Rough figures, taken from calculations and perturbed at random

Formula, Space group, Case, Functional, Remark, Result
diamond (C), -, (B(C)–Be(C)) defect complex, approximate HSE06 hybrid DFT, -, "pair binding energy (neutral pair from neutral constituents, energy cost of separating the pair) 2.44 eV"
4H-SiC, -, (Mg(Si)–P(Si)) defect complex, approximate HSE06 hybrid DFT, -, "pair binding energy (Mg(Si)× + P(Si)• -> (Mg(Si)-P(Si))•, energy cost of separating the pair) 0.67 eV"
ZnO, "P6₃mc, No. 186", "interstitial Ru (Ruᵢ) diffusion, wurtzite, q = +2", approximate r2SCAN meta-GGA, "At the highest saddle the closed shell isn't the lowest electronic state; If the spin changes on the way, to 4 unpaired electrons, the barrier in r2SCAN in the smaller cell could be as low as 1.13 eV; If the spin changes on the way, to 2 unpaired electrons, the barrier in r2SCAN could be as low as 1.01 eV; If the spin changes on the way, to 2 unpaired electrons, the barrier in HSE06 could be as low as 1.35 eV", 2D migration barrier in the (0 0 1) plane 2.09 eV
wurtzite GaN, P63mc, Cd on Ga's site next to a vacancy of Ga, approximate HSE06 hybrid DFT, Cd_Ga–v_Ga(+1) can rearrange into a lower defect; the host may rearrange around Cd_Ga–v_Ga(+1); Cd_Ga–v_Ga(0) can rearrange into a lower defect; the host may rearrange around Cd_Ga–v_Ga(0); Cd_Ga–v_Ga can rearrange into a lower defect, (0/1+) CTL above the VBM 0.51 eV